Q: What does ML-r²SCAN+rVV10 give for Ba2PtAg (R3m)?
A: The mean interband ε2 from 800 to 2500 nm is 15.1.

Task: estimate the ML-r2SCAN result for Ge2AgAu2Al2 (C2/m).
Answer: mean interband ε2 from 800 to 2500 nm 41.6